Estimates, from a fitted model

For each compound: ML-estimated fundamental gap [electron-volts]; ML-estimated volume per atom [Å³]; ML-estimated thermal conductivity [W/(m K)]; ML-estimated volume modulus [GPa]; ML-estimated hardness [GPa]
AgHoO8S2 | 5.32, 12.9, 1.39, 68, 2.9
K3Zn(BO2)5 | 4.22, 13.2, 2.41, 38, 4.3
GeSb | 0.63, 26, 17.5, 41, 1.0
Na6O9RuSi2 | 2.23, 12.6, 2.49, 64, 5.0
Al2IrO14Sr8 (C2/m, No. 12) | 1.15, 14.0, 2.37, 120, 8
MoNaO5P | 1.37, 12.1, 4.37, 80, 7.0
Sr0.18Ba2.82InAs3 | 0.75, 33, 0.77, 36, 2.6
BaZrS0.31Se2.69 | 1.27, 27, 0.82, 60, 2.3
Pd1.5Mn1.5BO5 (Pbam, No. 55) | 1.39, 10.6, 4.67, 120, 9
In1.88Fe0.12Ag2SO3 (C2, No. 5) | 1.66, 15.8, 1.44, 90, 2.7
CsSnCl0.69Br2.31 | 2.05, 38, 0.53, 18, 0.50
Zn0.9Ca0.1SnAs2 | 0.71, 25, 3.02, 60, 4.2
Sr1.764H2.529I0.9F0.1 | 3.24, 20, 1.80, 31, 2.2
Ba4Bi6Se13 (P21/m) | 0.65, 31, 0.63, 36, 1.0
BiTe0.9Rb0.1Br | 0.67, 35, 0.53, 22, 0.77
LaCr0.86Mn0.14O3 | 2.36, 11.8, 4.06, 180, 11
TlRu2O6 (R-3m) | 0.23, 11.9, 7.0, 170, 7.7
GaS2Sb | 1.39, 23, 10.6, 47, 1.9
Ca3In0.3Al0.7As3 | 1.46, 25, 1.54, 51, 3.8
EuLi0.94Cs0.06CuS3 | 1.17, 19.7, 1.49, 57, 2.3
CdB2O4 (Cccm) | 5.10, 9.8, 6.1, 150, 8
Cl6CoCs2Mg | 3.80, 27, 0.95, 24, 1.4
RbNi0.25Co0.75CO3F (P-6m2) | 3.78, 13.6, 1.89, 55, 3.3
BaSe2O5 | 4.43, 16.7, 1.45, 31, 2.1